These calculated values have been blurred a little, so none is exact

Q: What does approximate DFT (r2SCAN) give for the N–vacancy pair moving on the S sublattice in WS2 (tungsten disulfide) [No. 194] (bulk 2H, 1- charge state)?
A: The migration barrier (within the (0 0 1) plane) is 3.71 eV.

Q: What does approximate DFT (r2SCAN) give for the Ti–vacancy pair moving on the B sublattice in BN (boron nitride) [No. 216] (zinc-blende, 2- charge state)?
A: The migration barrier (in all three dimensions) is 4.62 eV.

Q: What does approximate hybrid DFT (HSE06) give for Cu diffusing interstitially in ZrO2 (zirconia) [No. 14] (monoclinic, 2+ charge state, unpaired electrons: 1)?
A: The migration barrier (in all three dimensions) is 2.99 eV.

Task: estimate the approximate DFT (r2SCAN) result for Mn diffusing interstitially in ordered Hf0.5Zr0.5O2 [No. 7] (ordered ferroelectric, neutral charge state, unpaired electrons: 1) (remark: If the spin changes on the way, to 3 unpaired electrons, the barrier in r2SCAN could be as low as 1.76 eV; If the spin changes on the way, to 3 unpaired electrons, the barrier in HSE06 could be as low as 1.50 eV).
Answer: migration barrier (along [1 0 0]) 2.12 eV